Surrogate-model predictions

monoclinic HfO2 in P21/c, Be_Hf-S_O pair by ML-estimated HSE06 => binding energy (positive if they attract) (Be_Hf(0) + S_O(+6) → Be_Hf–S_O(+6)) 4.98 eV